Estimates for ideal, clean interfaces

{"formula": "AuZn(100) (Pm-3m)/As₂O₅(100) (P2₁2₁2₁)", "xc": "ML-estimated r2SCAN+rVV10", "remark": "this method failed a lab check: work of separation", "ideal work of separation [J/m2]": 2.63}
{"formula": "FeSn(20-21) (P6/mmm)/NbAs(101) (I4₁md)", "xc": "ML-estimated r2SCAN+rVV10", "ideal work of separation [J/m2]": 2.07}
{"formula": "LaB₆(111) (Pm-3m)/CaNb₂O₄(010) (Pbcm)", "xc": "ML-estimated r2SCAN+rVV10", "remark": "this method failed a lab check: work of separation", "ideal work of separation [J/m2]": 1.03}
{"formula": "R-3 Pd20Te7(01-12) on P63/mmc NiSb(10-11)", "xc": "ML-estimated r2SCAN+rVV10", "ideal work of separation [J/m2]": 2.4}
{"formula": "PdSi(011) (Pnma)/Co₂Si(101) (Pnma)", "xc": "ML-estimated r2SCAN+rVV10", "ideal work of separation [J/m2]": 3.62}
{"formula": "VFeSb(110) (F-43m)/CdTe(110) (F-43m)", "xc": "ML-estimated r2SCAN+rVV10", "ideal work of separation [J/m2]": 1.32}
{"formula": "Li₃PO₄(100) (Pnma)/TlF₃(010) (Pnma)", "xc": "ML-estimated r2SCAN+rVV10", "ideal work of separation [J/m2]": 0.82}
{"formula": "TiGe₂(010) (Fddd)/BN(0001) (P6₃/mmc)", "xc": "ML-estimated r2SCAN+rVV10", "remark": "this method failed a lab check: work of separation", "ideal work of separation [J/m2]": 0.36}
{"formula": "TaB(101) (CrB type)–Pt(001) interface", "xc": "ML-estimated r2SCAN+rVV10", "remark": "this method has passed no lab check, and failed one on pairs that react", "ideal work of separation [J/m2]": 4.85}
{"formula": "Te₂O₅(100) (P2₁)/Y₂SiO₅(11-1) (C2/c)", "xc": "ML-estimated r2SCAN+rVV10", "ideal work of separation [J/m2]": 1.49}
{"formula": "W₅Si₃(100) (I4/mcm)/Ca₃SnO(100) (Pm-3m)", "xc": "ML-estimated r2SCAN+rVV10", "remark": "this method failed a lab check: work of separation", "ideal work of separation [J/m2]": 2.03}
{"formula": "NbGa₃(101) (I4/mmm)/GeO₂(10-11) (P3₁21)", "xc": "ML-estimated r2SCAN+rVV10", "remark": "this method failed a lab check: work of separation", "ideal work of separation [J/m2]": 2.12}
{"formula": "Cmcm YGe(010) on Pn-3m Cu2O(110)", "xc": "ML-estimated r2SCAN+rVV10", "remark": "this method failed a lab check: work of separation", "ideal work of separation [J/m2]": 2.63}
{"formula": "Cu(111) (Fm-3m)/BaTe₃(100) (P-42₁m)", "xc": "ML-estimated r2SCAN+rVV10", "remark": "this method failed a lab check: work of separation", "ideal work of separation [J/m2]": 1.34}
{"formula": "TbMg(110) (Pm-3m)/BaPd(010) (Cmcm)", "xc": "ML-estimated r2SCAN+rVV10", "ideal work of separation [J/m2]": 0.96}
{"formula": "Sr₂TiO₄(001) (I4/mmm)/RbLaO₂(10-14) (R-3m)", "xc": "ML-estimated r2SCAN+rVV10", "ideal work of separation [J/m2]": 1.34}